Properties predicted by machine learning for real and hypothetical materials (not first-principles results):

| Crystal | Space group | System | Theory | Remark | Transition level above valence band (+1/0) [eV] |
|---|---|---|---|---|---|
| monoclinic Cu<sub>2</sub>HfS<sub>3</sub> | #12 | Cu<sub>i</sub> center | ML-HSE06 | further charges may be stable | 1.61 |